{"formula": "bilayer Zr5P2S4", "xc": "ML-r2SCAN+rVV10", "remark": "this method failed a lab check", "work of separation W_sep [J/m²]": 0.374}